| Formula | Space group | Theory | Result |
|---|---|---|---|
| Rb4Tc6S13 (rubidium technetium sulfide) | P63mc | ML-r²SCAN | mh* 3.8 m₀ |
| Rb8CaMg7F24 (rubidium calcium magnesium fluoride) | P21/c | ML-r²SCAN | mh* 15.4 m₀ |
| Br2 Cs6 F5 Hf1 N1 | Pmmm | ML-HSE06 with spin-orbit coupling where it matters, averaged at 300 K | direction-averaged hole mass from HSE06 2.18 m₀ |
| Cd1 Ga1 Li1 O4 Zn1 | P4/mmm | ML-r²SCAN | mh* 1.23 m₀ |
| tuite (tricalcium phosphate) | - | ML-r²SCAN | mh* 2.67 m₀ |
| RuNb2O6 | P21 | ML-r²SCAN | mh* 4.6 m₀ |
| Cl4 I22 Ti3 W2 Zr3 | R-3 | ML-r2SCAN+rVV10 | mh* 9.1 m₀ |
| Cl17 Mn14 P7 Pd1 | Cmmm | ML-r²SCAN | mh* 1.93 m₀ |
| TaMo2O6 | P42nm | ML-r2SCAN+U | mh* 2.89 m₀ |
| C26H48Cl2P2Pd | P1 | ML-r2SCAN+rVV10 | mh* 24.0 m₀ |
| C13H20BrNO4 | P-1 | ML-r2SCAN+rVV10 | mh* 11.7 m₀ |
| Cd1 Cu1 Ni2 O8 Pt2 | Pna21 | ML-r²SCAN | mh* 5.3 m₀ |
| Ba3Mo2O6N2 | R-3m | ML-r²SCAN | mh* 4.7 m₀ |
| Ag7 As2 In8 Na1 P14 S40 | Cmc21 | ML-r²SCAN | mh* 3.3 m₀ |
| C14H12MnS4O5 | C2/m | ML-r2SCAN+rVV10 | mh* 16.9 m₀ |
| CuInVO5 (copper indium vanadium oxide) | P21/c | ML-r²SCAN | mh* 9.9 m₀ |
| In4 Pu1 Rb2 S10 Sr1 | P2/m | ML-r2SCAN+rVV10 | mh* 1.92 m₀ |
| Ba2YNbS6 (barium yttrium niobium sulfide) | Fm-3m | ML-r2SCAN+rVV10 | mh* 0.90 m₀ |
| Ba11 O24 Ra1 Te2 W2 | I41/a | ML-r2SCAN+rVV10 | mh* 8.2 m₀ |
| RbNaPuCl6 (rubidium sodium plutonium chloride) | P-31c | ML-r2SCAN+rVV10 | mh* 17.9 m₀ |
| Cd4 Cu4 Se11 Si2 Zn1 | P1 | ML-r2SCAN+rVV10 | mh* 1.04 m₀ |
| C8 Ga1 O8 Y1 | P4/mcc | ML-r²SCAN | mh* 2.21 m₀ |
| YZnInS3 | P3 | ML-r2SCAN+rVV10 | mh* 0.69 m₀ |
| Mg32 O1 Te31 | P-43m | ML-r2SCAN+rVV10 | mh* 1.67 m₀ |